Surrogate-model predictions

ML-predicted r2SCAN+rVV10 gives TiAl (101) on AlGaAs2 (100) [zincblende (110)] (remark: this method failed a lab check: work of separation) a work of separation of 1.93 J/m².

ML-predicted r2SCAN+rVV10 predicts that Ta (110) on top of NbC (001) (rock salt type) (remark: this method has passed no lab check, and failed one on pairs that react) has a work of separation of 3.94 J/m².

ML-predicted r2SCAN+rVV10 gives Ca (111) on top of SiO2 (100) (rutile structure) (remark: this method failed a lab check: a work of adhesion's change between two substrates) a work of separation of 1.02 J/m².

ML-predicted r2SCAN+rVV10 gives ThP (100) on ZrW2 (100) a work of separation of 2.88 J/m².

ML-predicted r2SCAN+rVV10 predicts that V2GaC (10-10) on Zr3Al3C5 (0001) has a work of separation of 1.69 J/m².

ML-predicted r2SCAN+rVV10 predicts that VNi3 (101) on TiH2 (101) has a work of separation of 3.43 J/m².

ML-predicted r2SCAN+rVV10 predicts that TaN (11-20) (P-6m2) on TmIn3 (111) has a work of separation of 2.77 J/m².

ML-predicted r2SCAN+rVV10 gives Bi4Se3 (0001) on MnIr (112) a work of separation of 1.9 J/m².

ML-predicted r2SCAN+rVV10 gives Ce (001) on top of TiO2 (110) (brookite structure) (remark: this method failed a lab check: a work of adhesion's change between two substrates) a work of separation of 2.54 J/m².

ML-predicted r2SCAN+rVV10 predicts that Ru7B3 (0001) on Er (0001) has a work of separation of 4.76 J/m².

ML-predicted r2SCAN+rVV10 gives NiF2 (110) on Li3Sb (110) a work of separation of 1.29 J/m².

ML-predicted r2SCAN+rVV10 gives Ni2Ge (100) on Li3N (10-10) (remark: this method failed a lab check: work of separation) a work of separation of 1.71 J/m².